Surrogate-model predictions

P63/mcm Zr5Al3C(10-10) on R-3 CaSnO3(10-14) by estimated r2SCAN+rVV10 (remark: this method failed a lab check: work of separation) => work of separation 2.47 J/m²
film of cubic PrN(100) on orthorhombic Sr3GeO(010) by estimated r2SCAN+rVV10 => work of separation 0.93 J/m²
film of hexagonal Pt2B(10-10) on fcc Co(110) by estimated r2SCAN+rVV10 => work of separation 4.07 J/m²
Pm-3m ScPt(110) on Fm-3m LaH2(110) by estimated r2SCAN+rVV10 => work of separation 1.42 J/m²